Estimates, from a fitted model

Each compound, then its ML-estimated band gap energy [electron volts]
LuNb0.5P0.5O4: 4.61
Pb0.95Sr0.05Se: 0.30
Ba3Gd2Ta4S16: 1.59
Rb2NaVCl6: 2.60
Cs0.2K1.8C2O4: 4.18
CdB2Se4: 2.86
Li0.3Ag5.7CoS4 [No. 186]: 1.06
Al1.5Ga0.5GeTe: 1.49
Cr5InS8: 0.93
Bi2Te0.23Se2.77: 0.36
BiSe0.98S0.02I: 1.32
Cu7GaISe5: 1.45
KTi2ScO6: 3.39
TmZnSbO [No. 166]: 0.98
Cd2As1.67Sb0.33S5: 2.13
Mg2OsO6: 1.60